Machine-learning estimates, not calculations

## Pm-3m VTc(110) on Fd-3m Si(100)
ML-r2SCAN+rVV10 results
remark: this method failed a lab check: work of separation
separation work: 3.33 J/m^2

## R-3m Bi2Te3(0001) on P63/mmc SrCuAs(0001)
ML-r2SCAN+rVV10 results
separation work: 0.89 J/m^2